# Neural-network predictions for possibly hypothetical materials (not first-principles results)

Ba3Si2Te6 (space group R-3c), (01-12) surface | ML-r2SCAN | valence band maximum below the vacuum level 4.6 eV
Cd3SSe2 (space group Fdd2), (110) surface | ML-r2SCAN+rVV10 | valence band maximum below the vacuum level 6.1 eV
BeSiN2 (space group Cm), (20-3) surface | ML-r2SCAN+rVV10 | valence band maximum below the vacuum level 6.1 eV
NaCaI3 (space group Cmmm), (201) surface | ML-r2SCAN | valence band maximum below the vacuum level 6.4 eV
(010)-oriented Tm2SnSe5 surface (space group Imm2, orthorhombic) | ML-r2SCAN (remark: 4f levels left out) | valence band maximum below the vacuum level 6.3 eV
(12-1)-oriented Sn4O(PO4)2 surface (space group P-1, triclinic) | ML-r2SCAN | valence band maximum below the vacuum level 5.8 eV
AgAu31S16 (space group R-3m), (01-12) surface | ML-r2SCAN | valence band maximum below the vacuum level 5.9 eV
(001)-oriented Ba7LaFe7Si3O25 surface (space group P21, monoclinic) | ML-r2SCAN+U+rVV10 | valence band maximum below the vacuum level 4.8 eV
(021)-oriented LiNb3Cl8 surface (space group Cmce, orthorhombic) | ML-r2SCAN | valence band maximum below the vacuum level 5.3 eV
antipovite (Cu5O2(PO4)2), (001) facet | ML-r2SCAN+U | valence band maximum below the vacuum level 7.0 eV
(11-24)-oriented lanthanum oxyselenide surface (space group P63/mmc, hexagonal) | ML-r2SCAN | valence band maximum below the vacuum level 4.5 eV
BaCdTe2 (space group Pnma), (100) surface | ML-r2SCAN+rVV10 | valence band maximum below the vacuum level 5.3 eV
(201)-oriented Zn9La2N8 surface (space group P213, cubic) | ML-r2SCAN | valence band maximum below the vacuum level 3.6 eV
Cs2Ce2US6 (space group C2/m), (100) surface | ML-r2SCAN+rVV10 | valence band maximum below the vacuum level 2.0 eV
(010)-oriented BaAlH4I surface (space group C2/m, monoclinic) | ML-r2SCAN | valence band maximum below the vacuum level 6.1 eV
(10-1)-oriented Cs7Sc7Zn7Te23S5 surface (space group P-1, triclinic) | ML-r2SCAN+rVV10 | valence band maximum below the vacuum level 4.2 eV
CsP (space group P212121), (011) surface | ML-r2SCAN | valence band maximum below the vacuum level 1.5 eV
(102)-oriented RbBa2GaTe4 surface (space group I-42m, tetragonal) | ML-r2SCAN | valence band maximum below the vacuum level 4.4 eV
K2Au2ThTe4 (space group C2/m), (001) surface | ML-r2SCAN+rVV10 | valence band maximum below the vacuum level 2.8 eV
(110)-oriented Cd4Ga6O12Te surface (space group I-43m, cubic) | ML-r2SCAN | valence band maximum below the vacuum level 6.2 eV
(021)-oriented PaS2I surface (space group Pmmn, orthorhombic) | ML-r2SCAN+rVV10 | valence band maximum below the vacuum level 6.4 eV
(10-11)-oriented HgIn4P4Se surface (space group R3m, rhombohedral) | ML-r2SCAN+rVV10 | valence band maximum below the vacuum level 5.5 eV
(21-31)-oriented Tm3AlS6 surface (space group R-3, rhombohedral) | ML-r2SCAN (remark: 4f levels left out) | valence band maximum below the vacuum level 6.0 eV
(010)-oriented BaB2S4 surface (space group Cc, monoclinic) | ML-r2SCAN+rVV10 | valence band maximum below the vacuum level 5.7 eV